| Crystal | Symmetry | Method | Result |
|---|---|---|---|
| Be2V2O7 | P-1 | ML-r2SCAN | ε_elec from r2SCAN 5.0 |
| Fr₂HgPdCl₆ | I4/mmm | ML-HSE06 | optical dielectric constant 3.9 |
| AlTa₃N₆ | Pmc2₁ | ML-r2SCAN | ε_elec from r2SCAN 10 |
| Mg₃Y₄O₉ | R3 | ML-r2SCAN | ε_elec from r2SCAN 3.6 |
| KCaBiVO₆ | R3 | ML-r2SCAN | ε_elec from r2SCAN 4.9 |
| BaCrO₄ | Cmcm | ML-r2SCAN | optical dielectric constant 3.2 |
| ZnAl₂VO₆ | C2/c | ML-HSE06, on the structure from r²SCAN+U | optical dielectric constant 3.6 |
| Cu₃TaSe₄ | P4̄3m | ML-HSE06 | optical dielectric constant 6.0 |
| Li4Cd2P2Se | P-3m1 | ML-HSE06 | optical dielectric constant 6.8 |
| Na₃Nd(BO₃)₂ | P2₁/c | ML-HSE06 | optical dielectric constant 2.7 |
| ordered Mg₀.₇₅Zn₀.₂₅Se | P4̄3m | ML-r2SCAN | ε_elec from r2SCAN 4.7 |
| Bi₄Zr₃O₁₂ | Pc | ML-r2SCAN | optical dielectric constant 5.5 |
| LaSc₂Tl₃Te₄Se₂ | I4̄ | ML-r2SCAN | optical dielectric constant 9 |
| V₂WO₈ | P3̄m1 | ML-r2SCAN | ε_elec from r2SCAN 5.2 |
| NiTiO₃ | Pmc2₁ | ML-r²SCANh | optical dielectric constant 5.5 |
| ScPSe₄ | Pm | ML-r2SCAN | ε_elec from r2SCAN 6.6 |
| PbBiO(LuO3) | Pnma | ML-r²SCAN+U and HSE06 | optical dielectric constant 4.8 |
| MgTiF₆ | R3̄ | ML-r2SCAN | optical dielectric constant 2.2 |
| SrGeS₂ | Cm | ML-HSE06 | optical dielectric constant 7.8 |
| anhydrous carnotite (KUVO₆) | - | ML-r2SCAN | ε_elec from r2SCAN 3.5 |
| Mg₂₄BeCd₁₀Se₃₀S₃ | P1̄ | ML-HSEsol | optical dielectric constant 4.7 |
| SiAlSe | Pnna | ML-r²SCAN and r²SCAN+rVV10 | optical dielectric constant 7.0 |
| Mg₇TiGa₄HgO₁₆ | P1̄ | ML-r²SCANh | optical dielectric constant 3.6 |
| CaAg₂O₄ | I4₁/a | ML-r2SCAN | optical dielectric constant 7.3 |